# ML estimates for possibly hypothetical materials

At the ML-r²SCAN+rVV10 level, Li(110)/Li$_2$O(110) shows an interfacial spacing d of 2.06 Å.